Estimated by a model fitted to DFT

Q: What does surrogate hybrid DFT (HSE06) give for Mg on Sc's site next to Se on O's site in cubic Sc2O3 in Ia-3?
A: The Eb (positive means attraction) for neutral defects is 1.7 eV.

Q: What does ML-estimated hybrid DFT (HSE06) give for a Bi-for-C substitution paired with an Al-for-Si substitution in 3C-carborundum (remark: shallow levels aren't counted)?
A: The (+2/+1) double donor level above the valence band is 0.22 eV.

Task: estimate the surrogate hybrid DFT (HSE06) result for a Mg-for-Ga substitution paired with an Ag-for-Ga substitution in β-gallia (remark: shallow levels aren't counted).
Answer: (−1/−2) double acceptor level above the valence band 1.9 eV

Q: What does surrogate DFT (r2SCAN) give for Ar_i diffusion in lithium metatantalate (LiTaO3) in R3c (rhombohedral, neutral charge state)?
A: The migration barrier is 1 eV.

Q: What does estimated hybrid DFT (HSE06) give for a P-for-Hf substitution paired with a Lu-for-Hf substitution in o-hafnium dioxide in Pca21?
A: The Eb (positive means attraction) for neutral defects is 4.33 eV.

Task: estimate the ML-predicted hybrid DFT (HSE06) result for Lu on La's site next to Ta on La's site in rhombohedral LaAlO3 in R-3c.
Answer: Eb (positive means attraction) for Lu_La^× + Ta_La^•• ⇌ (Lu_La-Ta_La)^•• 0.14 eV

Q: What does ML-estimated hybrid DFT (HSE06) give for a Se-for-O substitution paired with an Al-for-Zr substitution in ordered Hf0.5Zr0.5O2 in Pc (an ordered alloy)?
A: The Eb (positive means attraction) for Al_Zr′ + Se_O^× ⇌ (Al_Zr-Se_O)′ is 1.03 eV.

Task: estimate the ML-estimated hybrid DFT (HSE06) result for an O-on-La antisite paired with a Mg-for-La substitution in A-type lanthanum(III) oxide (remark: shallow levels aren't counted).
Answer: (0/−2) transition level above the valence band 2.77 eV